Learned estimates of DFT results for real and hypothetical materials (not calculations).

We ran ML-r2SCAN+U+rVV10 on GdKCl4 (space group I-4, tetragonal) and found that its pressure coefficient of the band gap dE_g/dP is 39 meV/GPa.
We ran ML-r2SCAN+rVV10 on tetragonal Sr2TiO4 (001) grown on orthorhombic PbZrO3 (001) and found that its interfacial dipole shift is -1.8 eV.
We ran ML-r²SCAN on Sc4Rh2CuIn (space group R-3m) and found that its imaginary part of the dielectric constant due to interband transitions at 5 eV is 11.
We ran ML-r2SCAN+rVV10 on K2CaCeSe4 (space group P2/m) (at 300 K) and found that its Wigner coherence term as a percentage of total κL is 4.
When the N-terminated diamond (100)/ScB2 interface is calculated with ML-r2SCAN with HSE06 band edges (remark: this method failed a lab check), the p-type SBH is 1.9 eV.
When SiMo3O8 (space group Pna21, orthorhombic) is calculated with ML-r²SCAN, the refractive index anisotropy (Δn) is 0.37.
When SrGaAl11 (space group C2/m) is calculated with ML-r²SCAN, the imaginary part of the relative permittivity at 633 nm is 30.
When Au9In3Zn4Ba4 (space group P63/mmc, hexagonal) is calculated with ML-r²SCAN, the R at λ = 650 nm is 64 %.
When InTa2HfC2 (space group P63/mmc, hexagonal) is calculated with ML-r²SCAN, the real part of the dielectric function at 633 nm is 7.
We ran ML-r²SCAN on Ti6Al4Ni2Ge5Au3 (space group P-4m2, tetragonal) and found that its rms electron group velocity at EF is 2.8 ×10⁵ m/s.
When Ge12H10Cl2N6O8 (space group P-1, triclinic) is calculated with ML-r2SCAN+rVV10, the energy offset between the first and second valence bands is 0.31 eV.
We ran ML-r²SCAN on Zn3Ni2Sc4 (space group P2/m, monoclinic) and found that its C33 is 132 GPa.